Estimated by a model fitted to DFT

{"formula": "tetragonal Nb5Se4(110) on top of body-centered cubic W(110)", "xc": "ML-predicted r²SCAN+rVV10", "work of separation per unit area [J m⁻²]": 2.51}
{"formula": "cubic ZrMo2(100) on top of t-HfO2(001)", "xc": "ML-predicted r²SCAN+rVV10", "remark": "this method failed a lab check: work of separation", "work of separation per unit area [J m⁻²]": 1.95}
{"formula": "orthorhombic CuSe2(010) on top of tetragonal SrGa4(112)", "xc": "ML-predicted r²SCAN+rVV10", "work of separation per unit area [J m⁻²]": 1.11}
{"formula": "P42/mnm TaO2(100) on Pa-3 PdAs2(111)", "xc": "ML-predicted r²SCAN+rVV10", "work of separation per unit area [J m⁻²]": 1.11}
{"formula": "P4/mbm Nb3Si2(110) on Fm-3m Ag(110)", "xc": "ML-predicted r²SCAN+rVV10", "work of separation per unit area [J m⁻²]": 2.72}
{"formula": "tetragonal Mo2N(101) on top of hexagonal BN(0001)", "xc": "ML-predicted r²SCAN+rVV10", "remark": "this method failed a lab check: work of separation", "work of separation per unit area [J m⁻²]": 0.81}
{"formula": "body-centered cubic W(100) on top of pyrochlore Bi2Ir2O7(111)", "xc": "ML-predicted r²SCAN+rVV10", "work of separation per unit area [J m⁻²]": 4.53}
{"formula": "TiSi2(001) (Cmcm) on top of trigonal SrMg2Sb2(10-11)", "xc": "ML-predicted r²SCAN+rVV10", "remark": "this method failed a lab check: work of separation", "work of separation per unit area [J m⁻²]": 0.82}
{"formula": "Pu2C3-type Y2C3(100) on top of cubic MnSe(100)", "xc": "ML-predicted r²SCAN+rVV10", "remark": "this method failed a lab check: work of separation", "work of separation per unit area [J m⁻²]": 1.4}
{"formula": "hexagonal Nb5N6(10-12) on top of TiAl3-type NbGa3(101)", "xc": "ML-predicted r²SCAN+rVV10", "work of separation per unit area [J m⁻²]": 2.61}
{"formula": "orthorhombic Ba2In2O5(100) on top of Nowotny–Juza LiZnP(110)", "xc": "ML-predicted r²SCAN+rVV10", "work of separation per unit area [J m⁻²]": 1.85}
{"formula": "Fm-3m Ni(110) on P63mc CdSe(11-20)", "xc": "ML-predicted r²SCAN+rVV10", "remark": "this method failed a lab check: work of separation", "work of separation per unit area [J m⁻²]": 1.95}
{"formula": "face-centered cubic Pb(100) on top of cubic Fe(111)", "xc": "ML-predicted r²SCAN+rVV10", "work of separation per unit area [J m⁻²]": 2.38}
{"formula": "bct In(101) on top of tetragonal Nb5Si3(101)", "xc": "ML-predicted r²SCAN+rVV10", "work of separation per unit area [J m⁻²]": 2.48}
{"formula": "Pm-3m HfRu(110) on Fm-3m Th(100)", "xc": "ML-predicted r²SCAN+rVV10", "work of separation per unit area [J m⁻²]": 3.16}
{"formula": "cubic HfC(100) on top of orthorhombic Cu3Ge(001)", "xc": "ML-predicted r²SCAN+rVV10", "work of separation per unit area [J m⁻²]": 2.2}